Estimates from a network trained on simulations (not first-principles results)

TiC–Ge(110) interface / ML-r²SCAN / interfacial energy 0.69 J/m^2